According to ML-r2SCAN, Zr14AlIn2C7Se11 in R-3m has a lightness (L*) of 66.3.
At the ML-r2SCAN level, Hf2NiSiSn4 in Amm2 shows an interband imaginary permittivity ε″ at 5 eV of 11.7.